Surrogate-model predictions for materials that may not exist (not simulated directly)

When MgSiN2 (Pna21) is calculated with ML-HSE06+D3, the density is 3.23 g/cc.